Surrogate-model predictions

Crystal  Method  Remark  W_sep [J m⁻²]
Mo3Ge(100) grown on zirconium trisulfide (001)  surrogate r2SCAN+rVV10  this method failed a lab check: work of separation  2.07
Ag3Sn(100) grown on NdHg(111)  surrogate r2SCAN+rVV10  -  1.76
BaNb7O9(001) grown on cadmium oxide (100)  surrogate r2SCAN+rVV10  this method failed a lab check: work of separation  1.46
osmium(0001) grown on nickel(100)  surrogate r2SCAN+rVV10  -  5.64
rutile-structured tin dioxide (110)–potassium(110) interface  surrogate r2SCAN+rVV10  this method failed a lab check: a work of adhesion's change between two substrates  1.47
ruthenium dioxide (110) grown on cadmium fluoride (110)  surrogate r2SCAN+rVV10  this method failed a lab check: work of separation  1.07
sodium arsenide (0001) grown on Ca2PI(0001)  surrogate r2SCAN+rVV10  -  0.22
Ru4Si3(010) grown on Ba2TiSi2O8(100)  surrogate r2SCAN+rVV10  this method failed a lab check: work of separation  0.92
Co2FeAl(100) grown on BaPd(010)  surrogate r2SCAN+rVV10  -  1.88
Zr2N2S(0001) grown on aluminum nitride (0001)A  surrogate r2SCAN+rVV10  -  3.31
titanium disilicide (021) (Cmcm) grown on dinickel germanide (100)  surrogate r2SCAN+rVV10  -  2.98
hafnium(0001) grown on lithium zinc phosphide (110)  surrogate r2SCAN+rVV10  this method failed a lab check: work of separation  2.48